ML-DFT-r2SCAN predicts that orthorhombic LaCeRb2O2Te2 [#54] has a distance to the next valence band of its spin of 0.322 eV.

ML-r2SCAN+U+rVV10 predicts that triclinic InV(ScF4)F2 [#1] has a distance to the next valence band of its spin of 0.040 eV.

ML-r2SCAN+U+rVV10 predicts that orthorhombic CsRb3V2H2Br10 [#42] has a distance to the next valence band of its spin of 0.024 eV.

ML-r2SCAN+U+rVV10 predicts that PbMnI6 [P-31m] has a distance to the next valence band of its spin of 0.026 eV.

ML-r2SCAN+U gives monoclinic SrNiRuO6 (strontium nickel ruthenium oxide) [#5] a distance to the next valence band of its spin of 0.148 eV.

ML-r2SCAN+U+rVV10 predicts that monoclinic NH4Ru(HCO2)Cl2 [#15] has a distance to the next valence band of its spin of 0.003 eV.

ML-r2SCAN+U gives CuNb2Co3O8 [R3m] a distance to the next valence band of its spin of 0.012 eV.

ML-r2SCAN+U predicts that monoclinic Ca2Ru2VO8 (calcium ruthenium vanadium oxide) [#15] has a distance to the next valence band of its spin of 0.005 eV.

ML-DFT-r2SCAN gives orthorhombic Zn3Fe2GeS8 [#39] a distance to the next valence band of its spin of 0.068 eV.

ML-r2SCAN+rVV10 gives monoclinic K3Ce2YTe6 (potassium cerium yttrium telluride) [#12] a distance to the next valence band of its spin of 0.258 eV.

ML-r2SCAN+U predicts that Ag2MoOF6 [Cc] has a distance to the next valence band of its spin of 0.022 eV.

ML-r2SCAN+U predicts that monoclinic Sr2CoNbO6 (strontium cobalt niobium oxide) [#11] has a distance to the next valence band of its spin of 0.004 eV.